Surrogate-model predictions

Within surrogate HSE06, Cr_C bound to a nearest-neighbour C vacancy with charge -2 in 4H-SiC is found to have a migration barrier of 4.29 eV.
Within ML-HSE06, Al at a site normally held by Sc in the first coordination shell of the K interstitial in cubic Sc2O3 [Ia-3] is found to have a binding energy of the complex formed via Al_Sc(0) + K_i(-1) → Al_Sc–K_i(-1) of 0.67 eV.
Within surrogate HSE06, the Be_In-Ta_In complex in bixbyite In2O3 [Ia-3] is found to have a binding energy of the neutral pair of 2.48 eV.
Sn substituting for Hf immediately neighbouring one Ni atom in an interstitial position in monoclinic HfO2 was studied in ML-estimated HSE06, where its binding energy for E_F pinned at the host's own trapped hole's level equals 0.09 eV.
B on Si's site next to Se on O's site in α-quartz SiO2 was studied in estimated HSE06, where its binding energy (positive if they attract) (B_Si(-1) + Se_O(0) → B_Si–Se_O(-1)) equals 0.63 eV.
Within ML-estimated r2SCAN, C-site W with an adjacent C vacancy, q = 0 in C [Fd-3m] (diamond-cubic) is found to have a migration barrier of 8.84 eV.
Within ML-predicted HSE06, Ru in interstitial configuration in charge state +3 in θ-Al2O3 is found to have a migration barrier of 1.42 eV.
N on O's site next to interstitial Fe in beta-Ga2O3 [C2/m] was studied in ML-HSE06, where its binding energy associated with N_O(0) + Fe_i(+1) → N_O–Fe_i(+1) equals 0.96 eV.